Estimates, from a fitted model

For each compound: ML-estimated Debye temperature [K]; ML-estimated mean atomic volume [Å³ per atom]
Zr2Ni0.57Fe0.43 | 230 18.73
B2Te3 | 188 25.2
Zn2PdAu | 227 14.79
Ge3Pt | 285 17.77
TbSi3Au (I4mm, no. 107) | 355 18.04
YMo2Si2C | 447 15.24
LaFe0.7Eu0.3AsO0.85 | 260 19.40
Rb2Se2 | 150 39.7
NiAu2 | 221 14.87
EuEr2Sb2 | 201 29.7
BRuVSi | 544 11.24
LuInZn4 | 269 18.14
HfSnPt2 | 191 17.68
Pr2S7B3 (P6/mmm, no. 191) | 330 19.16
YCuAs1.8Ge0.2 | 284 18.81
Pnma K2CrH2F5O | 344 13.35
LuGe5Co | 309 17.59
BaTl2Cu2S4 | 202 23.1
AlNiSi | 525 13.73
Ca0.5Sr0.5Pd3P (I41md, no. 109) | 227 17.31
ZrMnGe | 412 16.56
Er5Re24 | 261 16.78
K6AlFe2AgSe8 | 184 29.0
Gd4CuSn2O11 | 399 12.92
Lu2Co3Ge5 | 340 15.83
VTeSe | 187 22.2
Ca2Li3O6V | 574 10.93
AgCd3P2 | 222 20.9
Gd3InC | 272 24.5
Nb0.15Mo2.85P | 425 14.54
Ba3CoPtO6 | 307 15.33
YSi2.4NiGe0.6 | 441 16.55